Estimates, from a fitted model

compound | ML-estimated Debye temperature [K]
Ca0.99Ba0.01Mn2As2 (space group #164): 300
YbDy6Te2 (space group #189): 182
HfNbSe: 289
Li2CuGe2: 365
LuCdAu4: 182
Fe7B3: 585
H6PtC2NOF3: 228
Fe3SnN: 365